Surrogate-model predictions

4H-SiC, nearest-neighbor pair of substitutional Sc on the Si sublattice and O replacing a Si atom by ML-estimated HSE06 => binding energy for all-neutral constituents 2.11 eV
HfZrO4 [Pc], Hf monovacancy in the first coordination shell of As at a site normally held by Zr, an ordered alloy by surrogate HSE06 => charge-conserving binding energy for As_Zr(+1) + v_Hf(-1) → As_Zr–v_Hf(0) 0.76 eV
α-Al2O3 [R-3c], Y on Al's site next to Zr on Al's site by surrogate HSE06 => defect-pair binding energy for Y_Al(0) + Zr_Al(0) → Y_Al–Zr_Al(0) 0.36 eV
HfO2 [Pca21], Sc on Hf's site next to Sn on Hf's site by ML-estimated HSE06 => energy released by the reaction Sc_Hf(+1) + Sn_Hf(0) → Sc_Hf–Sn_Hf(+1) 0.12 eV
α-quartz SiO2, vacancy of O next to interstitial K by ML-HSE06 => neutral binding energy 1.57 eV